Machine-learning estimates, not calculations

## Hf0.5Zr0.5O2 in hafnia's polar orthorhombic form, with Hf and Zr in alternate (001) planes, Y on Hf's site next to Zn on Hf's site
surrogate HSE06 results
equilibrium binding energy at mid-gap: -0.2 eV

## 3C-SiC, K_C with a neighbouring V_C in charge state -1
ML-estimated HSE06 results
diffusion barrier: 4.36 eV

## polar orthorhombic HfO2, N_O-V_O pair
estimated HSE06 results
remark: shallow levels aren't counted
ε(+3/+1) above the valence band maximum: 1.64 eV

## wurtzite ZnO, extra, interstitial lithium atom beside substitutional carbon on the zinc sublattice
ML-predicted HSE06 results
complex binding energy, C_Zn(+2) + Li_i(+1) → C_Zn–Li_i(+3): -0.29 eV

## wurtzite GaN (space group P63mc), Ga occupying one N site adjacent to one Sr atom in place of a host Ga atom
ML-HSE06 results
remark: shallow levels aren't counted
ε(0/-1) referenced to the valence band edge: 2.55 eV

## cassiterite (SnO2), Mg on Sn's site next to interstitial H
estimated HSE06 results
binding energy of the +1 complex: 0.78 eV

## AlAs (space group F-43m), Au migration by the interstitial mechanism, zinc-blende, charge -1
estimated r2SCAN results
diffusion barrier: 0.72 eV

## beta-Ga2O3, nearest-neighbor pair of a H_i interstitial and a Cr atom at an interstitial site
ML-HSE06 results
fixed-charge binding energy (q = +4): -0.9 eV

## cubic BN, Hf on B's site next to Zn on B's site
surrogate HSE06 results
equilibrium binding energy at mid-gap: 0.78 eV

## hexagonal La2O3 (space group P-3m1), interstitial O atom next to P on the O sublattice
ML-predicted HSE06 results
stabilization energy of the pair in P_O(+3) + O_i(0) → P_O–O_i(+3): 3.91 eV

## rutile (TiO2), interstitial Li and interstitial Be on neighbouring sites
estimated HSE06 results
remark: shallow levels aren't counted
transition level above valence band (+3/+2): 3.12 eV

## 2H-AlN, one Ag atom in place of a host Al atom with the Si-on-N substitution as its nearest neighbour
ML-predicted HSE06 results
binding energy with pair and constituents neutral: 3.58 eV

## YF3 (space group Pnma), F-site S with an adjacent F vacancy with charge -2, orthorhombic
estimated HSE06 results
migration energy: 2.33 eV

## diamond cubic Si, interstitial Fe next to interstitial Ni
ML-predicted HSE06 results
binding energy when E_F lies at mid-gap: 0.18 eV

## GeO2, -3 state of the Nb_Ge-V_Ge pair, rutile
estimated r2SCAN results
migration barrier: 3.21 eV

## monoclinic ZrO2 (space group P21/c), As_Zr-S_O pair
ML-predicted HSE06 results
binding energy (positive if they attract) (between neutral defects): 1.11 eV